Machine-learning estimates, not calculations

- I-4 Zr3Te (101)/R-3m PtCoO2 (01-12) interface: ML-r2SCAN+rVV10 work of separation 3.26 J/m²
- Fm-3m KBr (100)/P42/mnm GeO2 (100) interface: ML-r2SCAN+rVV10 work of separation 0.31 J/m²
- Cmcm VB (010)/C2/m CuAl (001) interface: ML-r2SCAN+rVV10 work of separation 4.15 J/m²
- Cmcm BaPd(010) on P41212 SiO2(001): ML-r2SCAN+rVV10 (remark: this method failed a lab check: work of separation) work of separation 2.08 J/m²
- Pbam Ru5Si3(100) on P-421c Pd4Se(100): ML-r2SCAN+rVV10 work of separation 3.99 J/m²
- Pm-3m VTc(100) on Im-3m Ra(100): ML-r2SCAN+rVV10 work of separation 1.57 J/m²
- Fd-3m LaRh2 (110)/Pnnm In4Te3 (010) interface: ML-r2SCAN+rVV10 (remark: this method failed a lab check: work of separation) work of separation 1.41 J/m²
- C2/m Nb6C5 (021)/P-6m2 MoP (10-10) interface: ML-r2SCAN+rVV10 work of separation 2.62 J/m²
- P63/mmc Ho (0001)/Fm-3m VN (100) interface: ML-r2SCAN+rVV10 work of separation 2.9 J/m²
- Im-3m Mo(110) on I4/mcm Ta5Ge3(110): ML-r2SCAN+rVV10 work of separation 5.15 J/m²
- Cmcm ZrSi2(010) on Pnma Ni2Si(001): ML-r2SCAN+rVV10 work of separation 4.2 J/m²
- Im-3m W (110)/F-43m ErNiSb (110) interface: ML-r2SCAN+rVV10 (remark: this method failed a lab check: work of separation) work of separation 3.57 J/m²